Pd2Ti2GaS8 (Imm2, No. 44) / ML-r2SCAN / bulk modulus B0 60 GPa